Neither calculated nor measured, every value below is a machine-learned model's estimate of what the named method would find. Some random noise has been added.

In the case of Bi occupying one Si site paired with an extra Ag atom between lattice sites at nearest-neighbour distance in Si (Fd-3m) (remark: all defects neutral), the binding energy from ML-HSE06 is 0.1 eV.
Density functional theory with ML-HSE06 puts the incremental binding energy (separate cluster and interstitial minus the combined complex, all neutral) for the defect in Ge (Fd-3m) made by adding Cu at an interstitial site to the Te2V complex at 2.3 eV.
When the dopant-decorated vacancy Si3V in Ge (Fd-3m) with Hf at an interstitial site attached is treated with ML-HSE06, the interstitial detachment energy (cost of moving the added interstitial far from the cluster, all species neutral) is 3.6 eV.
What does ML-HSE06 give for the binding energy of Li substituting for Si immediately neighbouring one H atom in place of a host Ge atom in SiGe, ordered as zinc blende (the real alloy is random) (remark: all defects neutral)? about 2.1 eV.
Note that the ML-HSE06 neutral-interstitial binding energy for one Pt atom in an interstitial position trapped by a monovacancy with two Zn substituted in its first shell in Si is 3.32 eV.
ML-HSE06 puts the total complex binding energy (summed formation energies of the neutral constituents minus that of the neutral cluster) for the In2Ga2V cluster in germanium at 3.3 eV.
According to ML-HSE06, the neutral-pair binding energy (positive when the pair is more stable than its separate neutral parts) for the In-on-Si substitution and Au at an interstitial site on neighbouring sites in SiGe, ordered as zinc blende (the real alloy is random) equals 1.3 eV.
Checked the ML-HSE06 neutral-pair binding energy for a pair of adjacent defects in SiGe, ordered as zinc blende (the real alloy is random) comprising an interstitial H atom and the O_Ge substitutional defect and got about 2.2 eV.
We consider the defect in silicon made by adding Li at an interstitial site to a single SbV defect, for which the ML-HSE06 interstitial binding energy (relative to the existing neutral cluster and a distant neutral interstitial, positive if bound) is 1.52 eV.
In ML-HSE06, the binding energy (drop in energy from two distant neutral defects to one neutral pair) associated with N at an interstitial site next to Ca on a host lattice site in Ge (Fd-3m) is 2.1 eV.
Our ML-HSE06 estimate of the pair dissociation energy (energy needed to split the neutral pair into isolated neutral defects) for the W_Si substitutional defect and the B_Si substitutional defect side by side in SiGe, ordered as zinc blende (the real alloy is random) is 0.1 eV.
Property: defect binding energy (pair and separate parts all uncharged, positive means bound); system: a defect pair in Si (Fd-3m) with a vacant Si site next to Mo at a site normally held by Si; ML-HSE06 value: 2.5 eV.
The neutral-state binding energy for the first-neighbour pair formed by P substituting for Ge and an interstitial Cr atom in SiGe (F-43m), according to ML-HSE06, is 0.32 eV.
We report the ML-HSE06 pair binding energy (neutral charge states, negative if unbound) for a defect pair in Si (Fd-3m) with the Pd-on-Si substitution next to substitutional Re on the Si site as about 0.5 eV.
For Ge (Fd-3m) containing Ni at an interstitial site attached to a dopant-vacancy complex of composition Sn2V, the capture energy (drop in energy on adding one neutral interstitial to the neutral cluster) expected from ML-HSE06 is 2.24 eV.
We consider a vacant site bordered by one S in substitutional positions in Ge (Fd-3m) with interstitial Cu attached (remark: all defects neutral), for which the ML-HSE06 stepwise interstitial binding energy is about 3.2 eV.
